Estimates from a network trained on simulations for real and hypothetical materials (not simulated directly):

With ML-r2SCAN+rVV10, we obtain for amorphous Ni58Ti19Si12W11 oxide (remark: a learned potential made the glass) a Young's modulus of 89 GPa.

Calculations on a-Si–B–Zr–O–N (22 at.% Si, 12.7 at.% B, 7.6 at.% Zr, 16.7 at.% O and 41 at.% N) with ML-r2SCAN+rVV10 (remark: a learned potential made the glass) yield a Young's modulus of 155 GPa.

Calculations on a-Hf–Sc–In–O–N (26.8 at.% Hf, 11.8 at.% Sc, 2 at.% In, 29.7 at.% O and 29.7 at.% N) with ML-r2SCAN+rVV10 (remark: a learned potential made the glass) yield a Young's modulus of 155 GPa.

With ML-r2SCAN+rVV10, we obtain for a-La–Li–O–N (38.3 at.% La, 14.2 at.% Li, 13.8 at.% O and 33.8 at.% N) (remark: a learned potential made the glass) a Young's modulus of 60 GPa.

Calculations on a-Zr–Pb–Ba–O (23.4 at.% Zr, 13 at.% Pb, 1.9 at.% Ba and 61.7 at.% O) with ML-r2SCAN+rVV10 (remark: a learned potential made the glass) yield a Young's modulus of 70 GPa.

With ML-r2SCAN+rVV10, we obtain for a-GeTeSe (atomic ratio Ge:Te:Se = 29:5:66) (remark: a learned potential made the glass) a Young's modulus of 14.3 GPa.

With ML-r2SCAN+rVV10, we obtain for a-PTe (atomic ratio P:Te = 15:85) (remark: a learned potential made the glass) a Young's modulus of 19.6 GPa.

Calculations on amorphous Ta46Ca31B23 oxide with ML-r2SCAN+rVV10 (remark: a learned potential made the glass) yield a Young's modulus of 76 GPa.

Calculations on amorphous oxygen (ρ = 3.639 g/cm³) with ML-r2SCAN+rVV10 (remark: a learned potential made the glass) yield a Young's modulus of 379 GPa.

Calculations on amorphous W36Mo32Nb32 oxide with ML-r2SCAN+rVV10 (remark: a learned potential made the glass) yield a Young's modulus of 40.5 GPa.

Calculations on a-GaGeTe (atomic ratio Ga:Ge:Te = 24:16:60) with ML-r2SCAN+rVV10 (remark: a learned potential made the glass) yield a Young's modulus of 26.9 GPa.

With ML-r2SCAN+rVV10, we obtain for a-B–Si–Hf–Zn–O (19.6 at.% B, 7.5 at.% Si, 7.2 at.% Hf, 3.4 at.% Zn and 62.3 at.% O) (remark: a learned potential made the glass) a Young's modulus of 60 GPa.